ML-r2SCAN with HSE06 band edges gives As on Te's site in RuSbTe (P21/c) (in the growth that favours it most) (remark: further charges may be stable) a formation energy at the VBM for charge state 0 of 0.85 eV.
ML-r2SCAN+rVV10 predicts that Bi4(P2Te6)3 (P2_1/c, no. 14) has an atomic volume of 33.2 Å^3/atom.
ML-r2SCAN predicts that Nb2Fe3 intermetallic (Fdd2, no. 43) has a lowest plasmon frequency of 14.2 eV.
ML-r2SCAN+rVV10 gives CaYCuCSe2 (Cmcm) a dE_g/dP of -24 meV/GPa.